Learned estimates of DFT results for possibly hypothetical materials (not simulated directly):

With ML-DFT-r2SCAN, we obtain for BaWP2 (P21/m) an E_coh of 4.91 eV/atom.

Calculations on BCaOTe2 (C2/m) with ML-DFT-r2SCAN yield an E_coh of 4.71 eV/atom.

Calculations on Os1 Pd2 Te6 (P-31m) with ML-r2SCAN+rVV10 yield an E_coh of 3.82 eV/atom.

Calculations on Ba4MgSeO8 (P63mc) with ML-r2SCAN+rVV10 yield an E_coh of 5.06 eV/atom.

Calculations on Al1 Pt2 Ti1 (Fm-3m) with ML-DFT-r2SCAN yield an E_coh of 5.87 eV/atom.

Calculations on Li1 Os4 Sc3 (I4/mmm) with ML-DFT-r2SCAN yield an E_coh of 5.94 eV/atom.

With ML-DFT-r2SCAN, we obtain for Ag1 Ba2 In4 Pd1 (Amm2) an E_coh of 3.12 eV/atom.

Calculations on Cu1 S4 Ta1 V1 (Imma) with ML-DFT-r2SCAN yield an E_coh of 5.07 eV/atom.